Calculated results with some random noise added

| Formula | Symmetry | Case | Theory | Remark | Result |
|---|---|---|---|---|---|
| α-Al₂O₃ | - | Ca–C defect pair (Ca_Al–C_Al) | approximate HSE06 | the host may rearrange around C_Al–Ca_Al(+2) | transition level ε(+2/+1) measured from the VBM 0.74 eV |
| anatase (TiO₂) | - | Y–N defect pair (Y_Ti–N_O) | approximate HSE06 | N_O–Y_Ti(+4) has rearranged away from the named sites; N_O–Y_Ti(+4) may not be converged; the host may rearrange around N_O–Y_Ti(+4) | transition level ε(+4/+1) measured from the VBM 1.85 eV |
| wurtzite GaN | - | vacancy on the N sublattice (V_N) | approximate HSE06 | at or just beyond a band edge in HSE06 | transition level ε(0/−1) measured from the VBM 3.23 eV |
| polar orthorhombic HfO₂ | Pca2₁, No. 29 | Si–C defect pair (Si_Hf–C_O) | approximate HSE06 | - | transition level ε(+1/−2) measured from the VBM 4 eV |
| monoclinic ZrO2 | P21/c | Ga on Zr's site next to N on O's site | approximate HSE06 | - | transition level ε(+2/−2) measured from the VBM 2.58 eV |
| cubic diamond (C) | - | Sn–Sn defect pair (Sn_C–Sn_C) | approximate HSE06 | Sn_C–Sn_C(+1) may not be converged; Sn_C–Sn_C(0) may not be converged | transition level ε(+1/0) measured from the VBM 2.01 eV |
| Si2N2O | Cmc21 | O vacancy | approximate HSE06 | - | transition level ε(+2/0) measured from the VBM 1.39 eV |
| CuAu-I ordered InGaAs2 | P-4m2 | Te on As's site next to a vacancy of Ga, an ordered alloy | approximate HSE06 | - | transition level ε(−1/−2) measured from the VBM 0.31 eV |
| 2H-WS2 | P63/mmc | Cl on S's site next to Re on W's site | approximate HSE06 | - | transition level ε(+1/0) measured from the VBM 0.37 eV |
| zinc-blende GaAs | F-43m | Si on Ga's site next to Si on Ga's site | approximate HSE06 | at or just beyond a band edge in HSE06 | transition level ε(+2/+1) measured from the VBM 1.79 eV |
| β-Si₃N₄ | - | substitutional B impurity at the Si site (B_Si) | approximate HSE06 | - | transition level ε(0/−1) measured from the VBM 0.79 eV |
| MgO (magnesium oxide) | Fm3̄m, No. 225 | H–vacancy defect pair (Hᵢ–V_O) | approximate HSE06 | the atom fills the vacancy | transition level ε(+3/+1) measured from the VBM 0.78 eV |
| low quartz (SiO₂) | - | vacancy–P defect pair (V_Si–P_Si) | approximate HSE06 | P_Si–v_Si(-1) has rearranged away from the named sites; the host may rearrange around P_Si–v_Si(-1); P_Si–v_Si(-3) may not be converged | transition level ε(−1/−3) measured from the VBM 5.28 eV |
| InGaZnO₄ (indium gallium zinc oxide) | P2/m, No. 10 | substitutional N impurity at the O site (N_O), alloy in an ordered configuration | approximate HSE06 | - | transition level ε(0/−1) measured from the VBM 2.65 eV |
| diamond cubic Si | Fd3̄m, No. 227 | In–Al defect pair (In_Si–Al_Si) | approximate HSE06 | - | transition level ε(0/−1) measured from the VBM 1.15 eV |
| β-Ga₂O₃ | C2/m, No. 12 | vacancy–Zr defect pair (V_Ga–Zr_Ga) | approximate HSE06 | Zr_Ga–v_Ga can rearrange into a lower defect | transition level ε(0/−2) measured from the VBM 1.41 eV |
| α-Ge | - | F interstitial (Fᵢ) | approximate HSE06 | - | transition level ε(+1/−1) measured from the VBM 0.34 eV |
| 4H-SiC | - | C–Ga defect pair (Cᵢ–Ga_Si) | approximate HSE06 | - | transition level ε(0/−1) measured from the VBM 1.87 eV |
| hexagonal La₂O₃ | P3̄m1, No. 164 | N–Hf defect pair (N_O–Hf_La) | approximate HSE06 | Hf_La–N_O(+5) may not be converged | transition level ε(+5/+3) measured from the VBM 1.35 eV |
| h-BN | P6₃/mmc, No. 194 | vacancy–C defect pair (V_B–C_N) | approximate HSE06 | C_N–v_B can rearrange into a lower defect | transition level ε(−1/−2) measured from the VBM 3.7 eV |
| ZrSiO₄ | I4₁/amd, No. 141 | vacancy–P defect pair (V_Zr–P_Si) | approximate HSE06 | the host may rearrange around P_Si–v_Zr(+1); P_Si–v_Zr can rearrange into a lower defect | transition level ε(+1/−1) measured from the VBM 1.4 eV |
| ordered Hf₀.₅Zr₀.₅O₂ | Pc, No. 7 | F–Al defect pair (F_O–Al_Zr), alloy in an ordered configuration | approximate HSE06 | - | transition level ε(−1/−2) measured from the VBM 5.01 eV |
| cubic Y2O3 | Ia-3 | Si on Y's site next to interstitial O | approximate HSE06 | - | transition level ε(−1/−3) measured from the VBM 5.19 eV |
| 2H-MoS2 | P63/mmc | W on Mo's site next to interstitial H | approximate HSE06 | - | transition level ε(+1/0) measured from the VBM 1.34 eV |
| 2H-WSe₂ | P6₃/mmc, No. 194 | O–Nb defect pair (O_Se–Nb_W) | approximate HSE06 | - | transition level ε(0/−1) measured from the VBM 0.46 eV |
| cubic In₂O₃ | - | N–Ga defect pair (N_O–Ga_In) | approximate HSE06 | - | transition level ε(0/−1) measured from the VBM 1.9 eV |